Output of a DFT surrogate for real and hypothetical materials (not simulated directly):

We ran ML-r2SCAN on the (131) surface of RhMgSi2 (#63) and found that its vacuum work function is 4.31 eV.

When the (10-17) surface of TaTi2N2 (#166) is calculated with ML-r2SCAN, the vacuum work function is 3.39 eV.

When the (210) surface of Mo2Zr2C3 (#58) is calculated with ML-r2SCAN, the vacuum work function is 3.80 eV.

We ran ML-r2SCAN on the (10-1) surface of Ti3PtO3 (P21/m) and found that its vacuum work function is 3.75 eV.

When the (103) surface of V5MoFe2 (I4/mmm) is calculated with ML-RPBE, the vacuum work function is 3.92 eV.

When the (311) surface of Mn5P2 (#15) is calculated with ML-r2SCAN, the vacuum work function is 4.16 eV.

When the (041) surface of SnBiB4 (#55) is calculated with ML-r2SCAN, the vacuum work function is 4.34 eV.

We ran ML-PBEsol on the (110) surface of ZrRu (#221) and found that its vacuum work function is 4.25 eV.

When the (111) surface of Pt4Ru (#69) is calculated with ML-r2SCAN, the vacuum work function is 5.29 eV.

When the (10-10) surface of Mg2Cu3Zn (R-3m) is calculated with ML-r2SCAN, the vacuum work function is 3.91 eV.

We ran ML-r2SCAN on the (31-2) surface of Cu2IrLa2 (#12) and found that its vacuum work function is 3.00 eV.

When the (210) surface of Ti15W17 (Fm-3m) is calculated with ML-r2SCAN, the vacuum work function is 4.00 eV.